Estimates for ideal, clean interfaces

## VTc(100) grown on Zn2SnO4(100) [spinel (110)]
ML-predicted r2SCAN+rVV10 results
remark: this method failed a lab check: work of separation
ideal work of separation (W_sep): 3.4 J m-2

## YbHg(111) grown on Li3Sb(110)
ML-predicted r2SCAN+rVV10 results
remark: this method failed a lab check: work of separation
ideal work of separation (W_sep): 1.23 J m-2

## hexagonal MoS2(0001) grown on tetragonal BaTiO3(110)
ML-predicted r2SCAN+rVV10 results
ideal work of separation (W_sep): 0.34 J m-2

## Pd(111) grown on TiB2(0001)
ML-predicted r2SCAN+rVV10 results
ideal work of separation (W_sep): 5.95 J m-2

## P-3m1 PtTe2(0001) on Pnma Co2Si(001)
ML-predicted r2SCAN+rVV10 results
ideal work of separation (W_sep): 1.63 J m-2

## ScAl3N4(010) [wurtzite (11-20)] grown on CdP2(100)
ML-predicted r2SCAN+rVV10 results
ideal work of separation (W_sep): 1.06 J m-2

## P42/nmc HfO2(001) on R-3m NaN3(01-12)
ML-predicted r2SCAN+rVV10 results
ideal work of separation (W_sep): 0.71 J m-2

## P-3m1 SrMg2As2(10-11) on Ibam Ba2ZnSb2(110)
ML-predicted r2SCAN+rVV10 results
ideal work of separation (W_sep): 0.58 J m-2

## AuZn(100) grown on TaP(103)
ML-predicted r2SCAN+rVV10 results
ideal work of separation (W_sep): 2.14 J m-2

## Ru(0001) grown on ZrTe5(010)
ML-predicted r2SCAN+rVV10 results
ideal work of separation (W_sep): 1.37 J m-2

## F-43m NiMnSb(110) on P4/nmm NdOCl(001)
ML-predicted r2SCAN+rVV10 results
remark: this method failed a lab check: work of separation
ideal work of separation (W_sep): 0.48 J m-2

## LaCuOS(001) grown on HfSe3(001)
ML-predicted r2SCAN+rVV10 results
ideal work of separation (W_sep): 0.83 J m-2

## P4/mmm MnGa(001) on Pnma IrSi(010)
ML-predicted r2SCAN+rVV10 results
ideal work of separation (W_sep): 3.82 J m-2

## HfGe2(010) grown on CdO(100)
ML-predicted r2SCAN+rVV10 results
remark: this method failed a lab check: work of separation
ideal work of separation (W_sep): 2.56 J m-2

## P-6m2 MoC(10-10) on C2/c V2Se9(110)
ML-predicted r2SCAN+rVV10 results
remark: this method failed a lab check: work of separation
ideal work of separation (W_sep): 1.34 J m-2

## TmIn3(110) grown on In(001)
ML-predicted r2SCAN+rVV10 results
ideal work of separation (W_sep): 1.42 J m-2